| formula | space group | theory | remark | result |
|---|---|---|---|---|
| C3H5AgO2 | #14 | ML-r2SCAN and r2SCAN+rVV10 | - | total (electronic + ionic) dielectric constant 4.70 |
| PdTiZr6 | #123 | ML-r²SCAN | - | bulk modulus B 105 GPa |
| Ag2Cr3Ir4Zn6 | #139 | ML-r²SCAN | - | direction-averaged coefficient of linear thermal expansion (CLTE) at room temperature 12.5 10⁻⁶/K |
| a-Si32.5Sc1O66.5 | - | ML-HSE | a learned potential made the glass | estimated E_g including tail states 6.26 eV |